Values estimated by a neural network for known or invented materials

Within ML-r2SCAN on a learned potential's paths, Al migration by the interstitial mechanism in Ca4GaAl3 (Pmm2) (path: the easiest) is found to have a migration barrier of 0.55 eV.